Properties predicted by machine learning for possibly hypothetical materials

Calculations on C₆F₆N₂O₂W (P2₁/c) with ML-r2SCAN+rVV10 yield an E_coh per atom of 5.51 eV atom⁻¹.

With ML-r2SCAN, we obtain for CuSi4Al2 (P42/m) an E_coh per atom of 4.17 eV atom⁻¹.

With ML-r2SCAN, we obtain for RuThGe₂ (P4/mmm) an E_coh per atom of 5.70 eV atom⁻¹.

With ML-r2SCAN, we obtain for Sc₁₂La₂Sr₅Ge₂SO₁₈ (P3̄m1) an E_coh per atom of 6.24 eV atom⁻¹.

With ML-r2SCAN, we obtain for InMgLa (P6̄2m) an E_coh per atom of 3.23 eV atom⁻¹.

With ML-r2SCAN, we obtain for TaLaSi (P4/nmm) an E_coh per atom of 6.08 eV atom⁻¹.

With ML-r2SCAN, we obtain for Co₂TeCl₈ (C2/m) an E_coh per atom of 2.68 eV atom⁻¹.

With ML-r2SCAN, we obtain for SnLa₃O₆ (Cmcm) an E_coh per atom of 6.36 eV atom⁻¹.

Calculations on RuRe₃ (Pm3̄m) with ML-r2SCAN yield an E_coh per atom of 7.25 eV atom⁻¹.

Calculations on Rb₂GeS₄ (C2/m) with ML-r2SCAN+rVV10 yield an E_coh per atom of 3.55 eV atom⁻¹.

Calculations on Ru8Ge (I4/mmm) with ML-r2SCAN yield an E_coh per atom of 5.86 eV atom⁻¹.

With ML-r2SCAN, we obtain for PtIrRh₂ (P4/mmm) an E_coh per atom of 5.95 eV atom⁻¹.